README: all listed values are machine-learned estimates of what the stated method would give and should not be cited as calculations or measurements. Some random noise has been added.

Surrogate HSE06 puts the Eb for neutral defects (energy released on pairing) for Re on Ge's site next to Sb on Si's site in zinc-blende SiGe (F-43m, an ordered alloy) at 1.06 eV.
Entry for a C–Sc defect pair (C_O–Sc_i) in cubic Sc2O3 (Ia-3, #206): surrogate HSE06 E_bind (positive means attraction) for neutral pair from neutral constituents = about 4.88 eV.
When a layer of TiAl(101) on a substrate of anti-rutile-type Ti₂N(101) with B at an areal density of 2.6 nm^-2 sandwiched between them (remark: not checked against measurements) is treated with surrogate r²SCAN, the interfacial work of separation (both surfaces relaxed, impurity retained by the one that binds it more strongly) is 3.25 J/m^2.
The surrogate HSE06 result for the binding energy (positive if they attract) (between neutral defects) of Al_{B}–P_{B} in zinc-blende BAs is 0.4 eV.
Surrogate r²SCAN | Sc at an interstitial site at the interface of Sc₀.₉Al₀.₁O₁.₅ on Si(001) (remark: an idealized interface; a learned potential made the glass) | interfacial dopant segregation energy | about -3.8 eV
According to surrogate r²SCAN, the interface segregation energy for an interface between Ti₃Pt₅ (relaxed from COD 1522192) and Si(111) containing substitutional Al on the Si site (remark: an idealized interface) equals about -1.3 eV.
With the surrogate r2SCAN+rVV10 functional, the interfacial work of separation for Cu(001) deposited over 2/3 ML of B on rock salt-type ZrC(110) (remark: this method has passed no lab check, and failed one on pairs that react) works out to 2.55 J/m^2.
If surrogate HSE06 is used for B on Ti's site next to interstitial Ti in tetragonal SrTiO3 (I4/mcm), the resulting binding energy E$_{b}$ for neutral pair from neutral constituents (energy cost of separating the pair) is 5.0 eV.
